According to ML-r2SCAN+rVV10 shifted to the HSE06 gap, CsLiMg2P2 [P4mm] has a theoretical maximum power conversion efficiency of a 0.5 μm thick solar cell from direct absorption of 11.3 %.

According to ML-r2SCAN+rVV10 shifted to the HSE06 gap, TiRb3AsGe [Cc] has a theoretical maximum power conversion efficiency of a 0.5 μm thick solar cell from direct absorption of 24.8 %.

According to ML-r2SCAN+U shifted to the HSE06 gap, Ti2Ba2H11 [P3_221] has a theoretical maximum power conversion efficiency of a 0.5 μm thick solar cell from direct absorption of 21.6 %.

According to ML-r2SCAN+U+rVV10 shifted to the HSE06 gap, NaCeCu2Cl8 [P-1] has a theoretical maximum power conversion efficiency of a 0.5 μm thick solar cell from direct absorption of 24.4 %.

At the ML-r2SCAN+U shifted to the HSE06 gap level, CrGaGe2O8 [P2/c] shows a theoretical maximum power conversion efficiency of a 0.5 μm thick solar cell from direct absorption of 27.1 %.

According to ML-r2SCAN+U shifted to the HSE06 gap, Cu2Fe3TaP6O24 [P1] has a theoretical maximum power conversion efficiency of a 0.5 μm thick solar cell from direct absorption of 3.0 %.

According to ML-r2SCAN+rVV10 shifted to the HSE06 gap, PdCdCs4Br10 [P-3m1] has a theoretical maximum power conversion efficiency of a 0.5 μm thick solar cell from direct absorption of 24.5 %.

According to ML-r2SCAN+rVV10 shifted to the HSE06 gap, BeCa2PCl3 [P4/mmm] has a theoretical maximum power conversion efficiency of a 0.5 μm thick solar cell from direct absorption of 5.1 %.

According to ML-r2SCAN shifted to the HSE06 gap, Al3LiRb2F12 [P2_1/m] has a theoretical maximum power conversion efficiency of a 0.5 μm thick solar cell from direct absorption of 0.0 %.

At the ML-r2SCAN shifted to the HSE06 gap level, Pb2SiO5 [Pnma] shows a theoretical maximum power conversion efficiency of a 0.5 μm thick solar cell from direct absorption of 6.4 %.

According to ML-r2SCAN shifted to the HSE06 gap, GaBi2Na3S6 [C2/m] has a theoretical maximum power conversion efficiency of a 0.5 μm thick solar cell from direct absorption of 6.3 %.

According to ML-r2SCAN shifted to the HSE06 gap, URb2B2O7 [C2/c] has a theoretical maximum power conversion efficiency of a 0.5 μm thick solar cell from direct absorption of 0.0 %.

At the ML-r2SCAN shifted to the HSE06 gap + spin-orbit coupling level, BaLiTeF [P4/nmm] shows a theoretical maximum power conversion efficiency of a 0.5 μm thick solar cell from direct absorption of 1.9 %.

According to ML-r2SCAN+U+rVV10 shifted to the HSE06 gap, NH4Mg(HCO2)Cl2 [C2/c] has a theoretical maximum power conversion efficiency of a 0.5 μm thick solar cell from direct absorption of 0.0 %.

According to ML-r2SCAN shifted to the HSE06 gap, CoCaCsH6 [F-43m] has a theoretical maximum power conversion efficiency of a 0.5 μm thick solar cell from direct absorption of 0.0 %.

At the ML-r2SCAN+rVV10 shifted to the HSE06 gap level, C28Ba18O6 [P-1] shows a theoretical maximum power conversion efficiency of a 0.5 μm thick solar cell from direct absorption of 14.4 %.

At the ML-r2SCAN+rVV10 shifted to the HSE06 gap level, ZrAg2K2S4 [C222] shows a theoretical maximum power conversion efficiency of a 0.5 μm thick solar cell from direct absorption of 1.7 %.

According to ML-r2SCAN+rVV10 shifted to the HSE06 gap, Bi3Ba9Cs2I13Cl10 [P4] has a theoretical maximum power conversion efficiency of a 0.5 μm thick solar cell from direct absorption of 10.2 %.

According to ML-r2SCAN shifted to the HSE06 gap, azurite Cu3(CO3)2(OH)2 has a theoretical maximum power conversion efficiency of a 0.5 μm thick solar cell from direct absorption of 0.3 %.

At the ML-r2SCAN+U shifted to the HSE06 gap level, KCdCl3 [Pm-3m] shows a theoretical maximum power conversion efficiency of a 0.5 μm thick solar cell from direct absorption of 0.0 %.

At the ML-r2SCAN+rVV10 shifted to the HSE06 gap level, Tl2SiSeS2 [P-1] shows a theoretical maximum power conversion efficiency of a 0.5 μm thick solar cell from direct absorption of 7.4 %.

According to ML-r2SCAN shifted to the HSE06 gap + spin-orbit coupling, Na8La3Y3Bi2S16 [R-3m] has a theoretical maximum power conversion efficiency of a 0.5 μm thick solar cell from direct absorption of 5.6 %.

At the ML-r2SCAN+rVV10 shifted to the HSE06 gap level, Rb2CuAuS2 [C2/m] shows a theoretical maximum power conversion efficiency of a 0.5 μm thick solar cell from direct absorption of 5.5 %.

At the ML-r2SCAN shifted to the HSE06 gap level, Ba2Si3O8 [C2/m] shows a theoretical maximum power conversion efficiency of a 0.5 μm thick solar cell from direct absorption of 0.0 %.

According to ML-r2SCAN+rVV10 shifted to the HSE06 gap, AlNaCs2Br6 [I4/m] has a theoretical maximum power conversion efficiency of a 0.5 μm thick solar cell from direct absorption of 0.0 %.

According to ML-r2SCAN+rVV10 shifted to the HSE06 gap, C11H10N4O3 [P-1] has a theoretical maximum power conversion efficiency of a 0.5 μm thick solar cell from direct absorption of 2.1 %.

At the ML-r2SCAN+U shifted to the HSE06 gap level, UNaK2Cl8 [P2/m] shows a theoretical maximum power conversion efficiency of a 0.5 μm thick solar cell from direct absorption of 1.8 %.

At the ML-r2SCAN+rVV10 shifted to the HSE06 gap level, K3Hg3B2Rh3Cl22 [P312] shows a theoretical maximum power conversion efficiency of a 0.5 μm thick solar cell from direct absorption of 3.1 %.

According to ML-r2SCAN+rVV10 shifted to the HSE06 gap, Ge7H11NO8Sr [P-1] has a theoretical maximum power conversion efficiency of a 0.5 μm thick solar cell from direct absorption of 0.0 %.

At the ML-r2SCAN+rVV10 shifted to the HSE06 gap level, TiCs2As2O6 [C2/m] shows a theoretical maximum power conversion efficiency of a 0.5 μm thick solar cell from direct absorption of 0.8 %.

According to ML-r2SCAN shifted to the HSE06 gap + spin-orbit coupling, Sr3Al2Bi4 [C2/c] has a theoretical maximum power conversion efficiency of a 0.5 μm thick solar cell from direct absorption of 7.6 %.

At the ML-r2SCAN+U shifted to the HSE06 gap level, Rb2UCl5Br [Cm] shows a theoretical maximum power conversion efficiency of a 0.5 μm thick solar cell from direct absorption of 0.5 %.